Neither calculated nor measured, every value below is a machine-learned model's estimate of what the named method would find. Some random noise has been added.

For a system consisting of Pt(001) in contact with Sr-terminated SrHfO3(101) (orthorhombic perovskite structure) across an interface containing silicon at an areal density of 12.1 nm^-2 (remark: not checked against measurements), the surrogate r²SCAN relaxed work of separation is 1.3 J/m^2.
In this work, the work of adhesion (energy per area to part the interface into relaxed surfaces, leaving the impurity where the energy is lower) for the Nb(110)/LaOCl(001) (matlockite structure) interface with a sheet density of 5.9e14 oxygen atoms per cm² (remark: this method failed a lab check: a work of adhesion's change between two substrates) at the surrogate r2SCAN+rVV10 level is 1.2 J/m^2.
For Ag(001) on W2C(111) (ζ-Fe2N structure) with 4.1 oxygen atoms per square nanometre trapped beneath the film (remark: not checked against measurements), surrogate r²SCAN gives the work of separation after relaxation as 0.71 J/m^2.
Applied to an overlayer of Ir(111) on YF3(111) (β-YF3 structure) with a sheet density of 6.7e14 nitrogen atoms per cm² at the buried interface (remark: not checked against measurements), surrogate r²SCAN gives the relaxed work of separation as 0.2 J/m^2.
Here the work of separation for the interface between Al(001) and Ga2O3(010) (β-gallia structure) containing 10.9 atoms of boron per square nanometre (remark: not checked against measurements) is given by surrogate r²SCAN as 1.7 J/m^2.
Result for the Sn(100)/LaGaO3(120) (orthorhombic perovskite structure) interface after the addition of 4.1 atoms of carbon per square nanometre (remark: this method failed a lab check: a work of adhesion's change between two substrates), surrogate r2SCAN+rVV10 level, relaxed work of adhesion: 0.7 J/m^2.
For a layer of Al(001) on a substrate of TaSi2(11-21) (C40 structure) with 8.7 phosphorus atoms per square nanometre sandwiched between them (remark: this method has passed no lab check, and failed one on pairs that react), we find the surrogate r2SCAN+rVV10 impurity-modified work of separation to be 1.5 J/m^2.
For TiAl(101)/Ti2N(101) (anti-rutile structure) with fluorine impurities at 6.2e14 cm⁻² between film and substrate (remark: not checked against measurements), the surrogate r²SCAN relaxed film-substrate work of separation is about 1.0 J/m^2.
Evaluating the separation energy per unit area (after relaxation, impurity kept on the side that minimizes the energy) for Au(001) in contact with Pd2Si(11-21) (Fe2P structure) across an interface containing carbon at a coverage of 0.73 ML (remark: this method has passed no lab check, and failed one on pairs that react) with surrogate r2SCAN+rVV10 gives 1.3 J/m^2.
Result for Na(110) on ZrO2(210) (polar orthorhombic hafnia structure) with phosphorus at 6.9 atoms per nm² between them (remark: this method failed a lab check: a work of adhesion's change between two substrates), surrogate r2SCAN+rVV10 level, work of separation (relaxed separated slabs minus the joined interface, per unit area, with the impurity on its preferred side): 0.9 J/m^2.
For reference, the surrogate r2SCAN+rVV10 work of adhesion (energy per area to part the interface into relaxed surfaces, leaving the impurity where the energy is lower) for the Pt(001)/ZrSiO4(100) (zircon structure) interface after the addition of a sheet density of 3.2e14 oxygen atoms per cm² (remark: this method failed a lab check: a work of adhesion's change between two substrates) is 1.4 J/m^2.
Surrogate r²SCAN | VN(001) (rock salt structure) covered first with silicon at 1/4 monolayer coverage and then with Rh(111) (remark: not checked against measurements) | impurity-modified work of separation | about 1.6 J/m^2
Based on surrogate r²SCAN, the impurity-modified work of separation for the Cr(110)-on-MgO(110) (rock salt structure) interface carrying 0.17 ML of manganese (remark: not checked against measurements) is estimated at 2.5 J/m^2.
The relaxed film-substrate work of separation obtained with surrogate r2SCAN+rVV10 for the Ag(001)/TaN(10-10) (tungsten carbide structure) interface after the addition of 0.55 ML of nitrogen (remark: this method has passed no lab check, and failed one on pairs that react) is 2.00 J/m^2.
For the Pd(111)/Pt-terminated PtCoO2(0001) (delafossite structure) stack with 0.86 ML of nitrogen between the layers (remark: not checked against measurements), the relaxed work of separation (impurity left on the energetically preferred surface) expected from surrogate r²SCAN is 0.6 J/m^2.
The work of separation (relaxed, with the impurity staying on whichever surface gives the lower energy) obtained with surrogate r²SCAN for Sc(0001) on TaN-terminated TaN(0001) (ε-TaN structure) with fluorine at an areal density of 4.3 nm^-2 between them (remark: not checked against measurements) is 4.0 J/m^2.
Note that the surrogate r2SCAN+rVV10 work of adhesion (energy per area to part the interface into relaxed surfaces, leaving the impurity where the energy is lower) for the NiAl(110)/Sc2O3(110) (bixbyite structure) boundary decorated with hydrogen impurities at 1.3e15 cm⁻² (remark: this method failed a lab check: a work of adhesion's change between two substrates) is about 0.86 J/m^2.
